Approximate values from a learned model for possibly hypothetical materials (not first-principles results):

Formula & Symmetry & Case & Theory & Remark & Result \\
\hline
Sn$_2$NiS$_5$ & Pnma & - & ML-r²SCAN+rVV10 & - & estimated energy gap 0.64 eV \\
NaErO2 & C2/c & Na vacancy & ML-r²SCAN with HSE06 band edges & further charges may be stable; 4f levels left out & acceptor level (0/−1) above E$_v$ 1.03 eV \\
Na2CrH5 & P4/mmm & - & ML-DFT (r2SCAN) & - & electron effective mass 0.83 m₀ \\
CuAl3O6 & R3 & (01-15) surface, from the bulk band edges & ML-DFT (r2SCAN) & - & VBM depth below vacuum 7.64 eV \\
Ru(0001) coating on B-ended rhombohedral MoB2-structured MoB$_2$(0001) & - & - & ML-r²SCAN+rVV10 & this method failed a lab check & work of separation 4.69 J/m2 \\
InGeTaS$_5$(1$\bar{1}$1) slab & P$\bar{1}$ & - & ML-DFT (r2SCAN) & - & VBM depth below vacuum 5.98 eV \\
GaP$_{0.5}$As$_{0.5}$/Ga$_{0.4375}$Al$_{0.5625}$As heterojunction grown on GaAs(001) & - & - & ML-HSE06+SOC & this method failed a lab check & valence band offset (GaAs$_{0.5}$P$_{0.5}$ relative to Al$_{0.5625}$Ga$_{0.4375}$As) 0.18 eV \\
Sc$_3$SbSe$_2$ & R$\bar{3}$m & - & ML-DFT (r2SCAN) & - & estimated energy gap 0.00 eV \\
1L-SnO/PtTe & - & - & ML-r²SCAN+rVV10 with HSE06 band edges & this method failed a lab check & electron barrier height 2.38 eV \\
copper indium sulfide (CuInS$_2$) & I$\bar{4}$2d & Ge substitutional on In (Ge$_{In}$) & ML-r²SCAN with HSE06 band edges & further charges may be stable & donor level (+1/0) above E$_v$ 1.14 eV \\
non-crystalline In–Sn–Zr–O (21.8 at.% In, 12.9 at.% Sn, 2.2 at.% Zr and 63 at.% O) & - & - & ML-r²SCAN+rVV10 & a learned potential made the glass & material density 6.67 g/cc \\
1L-GaS/Cr(110) & - & - & ML-r²SCAN+rVV10 with HSE06 band edges & this method failed a lab check & electron barrier height 0.86 eV \\